Machine-learning estimates, not calculations

## HfO2 (hafnium oxide) [No. 29], complex formed by a fluorine atom occupying an oxygen lattice site and the chromium interstitial (F(O)–Cr(i))
ML-estimated HSE06 results
E_bind ((F(O)–Cr(i))[-] from F(O)[+] + Cr(i)[2-], energy released on pairing): 0.8 eV

## diamond cubic Si, complex formed by a substitutional lanthanum atom and a substitutional nitrogen atom (La(Si)–N(Si))
surrogate HSE06 results
remark: shallow levels aren't counted
(+/0) defect level above the top of the valence band: 0.19 eV